Learned estimates of DFT results for real and hypothetical materials:

Within ML-r2SCAN+rVV10, ordered ZnGeSb₁.₅P₀.₅ (space group C2) is found to have a minimal lattice thermal conductivity (k_min) of 0.62 W/mK.